Values estimated by a neural network for materials that may not exist.

We ran ML-DFT (r2SCAN) on the AuZn/ZnS (110) contact and found that its interface energy is 0.84 J/m². We ran ML-r2SCAN+rVV10 on the (112) surface of Hf4Ti6N5 (Immm) and found that its work function is 3.61 eV. We ran ML-r2SCAN+rVV10 with HSE06 band edges on La(111) on CdF2(111) (fluorite structure) and found that its electron barrier is 0.01 eV. We ran ML-DFT (r2SCAN) on a neutral C monovacancy in Rh10C7 (No. 12) (C-rich) and found that its defect formation energy is -0.13 eV. When the junction between InGaP (In content 18.75%) and Al0.375Ga0.625As0.75P0.25 on a (110) ZnSe substrate is calculated with ML-HSE06+SOC (remark: this method failed a lab check), the electron barrier from the first layer into the second is 0.14 eV. When the junction between InP and GaAsSb (Sb content 43.75%) on a (001) In0.125Al0.875As substrate is calculated with ML-HSE06+SOC (remark: this method failed a lab check), the hole barrier from the first layer into the second is -0.84 eV. We ran ML-r2SCAN+rVV10 with HSE06 band edges on Pt(111) on BaO(110) (rock salt structure) and found that its electron barrier is 1.52 eV. When non-crystalline barium hafnium oxide (Ba0.57Hf0.43O1.43) is calculated with ML-DFT (r2SCAN) (remark: a learned potential made the glass), the static dielectric constant is 15.4.